Machine-learning estimates, not calculations

diamond cubic Si (Fd-3m), O on Si's site next to S on Si's site by surrogate HSE06 → E_b (isolated defects minus complex) for neutral pair from neutral constituents 2.82 eV
baddeleyite (zirconium oxide), In-Ba pair (In_Zr–Ba_Zr) by ML-predicted HSE06 → E_b (isolated defects minus complex) for Ba_Zr⁰ + In_Zr⁻¹ -> (Ba_Zr–In_Zr)⁻¹ 0.82 eV
baddeleyite-type hafnium dioxide, N-K pair (N_O–K_Hf) by ML-predicted HSE06 → E_b (isolated defects minus complex) for K_Hf⁻³ + N_O⁻¹ -> (K_Hf–N_O)⁻⁴ -1.11 eV
zircon-type ZrSiO4, N-N pair (N_O–N_O) by surrogate HSE06 → E_b (isolated defects minus complex) for neutral pair from neutral constituents 1.19 eV
β-gallia, Mn-Ga pair (Mn_i–Ga_i) by estimated HSE06 → E_b (isolated defects minus complex) for Ga_i⁺³ + Mn_i⁺¹ -> (Ga_i–Mn_i)⁺⁴ -0.68 eV
rutile SnO2 (P42/mnm), As on O's site next to In on Sn's site by ML-estimated HSE06 → E_b (isolated defects minus complex) for As_O⁺³ + In_Sn⁻¹ -> (As_O–In_Sn)⁺² 2.01 eV
cubic yttrium(III) oxide, In-As pair (In_Y–As_O) by surrogate HSE06 (remark: shallow levels aren't counted) → (+3/+2) defect level below the bottom of the conduction band 3.73 eV
4H-carborundum, O-Mg pair (O_i–Mg_C) by estimated HSE06 (remark: shallow levels aren't counted) → (+3/+2) defect level above the top of the valence band 0.01 eV
zinc-blende gallium(III) phosphide (F-43m, No. 216), Zn-C pair (Zn_Ga–C_P) by ML-estimated HSE06 → E_b (isolated defects minus complex) for Fermi level in the middle of the gap -0.52 eV
wurtzite zinc(II) oxide (P63mc, No. 186), Ni-Cu pair (Ni_i–Cu_Zn) by estimated HSE06 → E_b (isolated defects minus complex) for Cu_Zn⁰ + Ni_i⁺² -> (Cu_Zn–Ni_i)⁺² 0.38 eV
Cu2O (Pn-3m), B on Cu's site next to Mg on Cu's site by ML-predicted HSE06 → E_b (isolated defects minus complex) for Fermi level in the middle of the gap 0.25 eV
wurtzite gallium(III) nitride (P63mc, No. 186), K-As pair (K_Ga–As_N) by ML-estimated HSE06 → E_b (isolated defects minus complex) for neutral pair from neutral constituents 1.02 eV
C-type scandium(III) oxide, Sc-W pair (Sc_i–W_Sc) by ML-estimated HSE06 (remark: shallow levels aren't counted) → (+5/+4) defect level below the bottom of the conduction band 3.57 eV
θ-aluminium oxide (C2/m, No. 12), interstitial Mo (Mo_i) diffusion, q = +4 by estimated r2SCAN → migration barrier 1.69 eV
HfZrO4 (hafnium zirconate) (Pc, No. 7), Lu-B pair (Lu_Hf–B_Zr), alloy with ordered site occupancy by ML-predicted HSE06 (remark: shallow levels aren't counted) → (-2/-4) defect level below the bottom of the conduction band 0.1 eV
zinc-blende indium(III) phosphide (F-43m, No. 216), interstitial vanadium diffusion, q = +4 by ML-r2SCAN → migration barrier 1.84 eV
beta-trisilicon tetranitride (P63/m, No. 176), Zr-B pair (Zr_Si–B_Si) by ML-estimated HSE06 (remark: shallow levels aren't counted) → (0/-1) defect level above the top of the valence band 0.91 eV
zinc-blende GaAs (F-43m), S on As's site next to Sb on Ga's site by ML-HSE06 → E_b (isolated defects minus complex) for S_As⁺¹ + Sb_Ga⁺² -> (S_As–Sb_Ga)⁺³ -0.97 eV
zinc-blende ZnTe (F-43m, No. 216), vacancy-assisted diffusion of substitutional Ti on Zn sites, q = 0 by ML-estimated r2SCAN → migration barrier 1.42 eV
zinc-blende ZnSe (F-43m, No. 216), Sc-S pair (Sc_Zn–S_Se) by ML-estimated HSE06 → E_b (isolated defects minus complex) for S_Se⁰ + Sc_Zn⁺¹ -> (S_Se–Sc_Zn)⁺¹ 0.11 eV
MgO (magnesia) (Fm-3m, No. 225), N-P pair (N_i–P_Mg) by ML-HSE06 → E_b (isolated defects minus complex) for neutral pair from neutral constituents 4.61 eV
diamond-cubic germanium, Ni interstitial defect paired with vanadium at a substitutional site by surrogate HSE06 → E_b (isolated defects minus complex) for Fermi level at the valence band maximum 0.24 eV
zinc-blende boron nitride (F-43m, No. 216), interstitial Br (Br_i) diffusion, q = +1 by ML-estimated r2SCAN → migration barrier 2.5 eV
hexagonal lanthanum(III) oxide, Zn-In pair (Zn_La–In_La) by estimated HSE06 (remark: shallow levels aren't counted) → (-3/-5) defect level below the bottom of the conduction band 0.22 eV